Estimated by a model fitted to DFT

estimated r2SCAN+rVV10 run on Sr2SnS4(100)/Ca2Nb2O7(110) finished: separation work = 0.83 J/m^2
estimated r2SCAN+rVV10 run on tetragonal GeO2(100)/orthorhombic BaTiO3(100) finished: separation work = 1.03 J/m^2
estimated r2SCAN+rVV10 run on Fm-3m Ca(111) on P4/nmm LaCuOS(001) (remark: this method failed a lab check: work of separation) finished: separation work = 1.99 J/m^2
estimated r2SCAN+rVV10 run on Fm-3m SrSe(100) on Immm Rb2PtS2(001) finished: separation work = 0.27 J/m^2